amorphous BN:H (34 at.% B, 28 at.% N and 38 at.% H, mass density 3.429 g cm⁻³) / ML-r2SCAN+rVV10 (remark: a learned potential made the glass) / formation energy relative to the pure elements: -0.2 eV/atom
RaZnO2 in P3121 / ML-r2SCAN / static dielectric constant κ: 14